Properties predicted by machine learning for possibly hypothetical materials (not calculations):

IrV in contact with amorphous Al2O3, interfacial oxygen 4.5 nm⁻² | ML-DFT-r2SCAN (remark: a learned potential made the glass; this method failed a lab check) | effective work function 4.90 eV
ZnMgS (Zn content 25%)/AlAsP (P content 37.5%) heterostructure, coherently strained to (001)-oriented GaAs0.625P0.375 | ML-HSE06 with spin–orbit coupling (remark: this method failed a lab check) | hole barrier from the first layer into the second -1.80 eV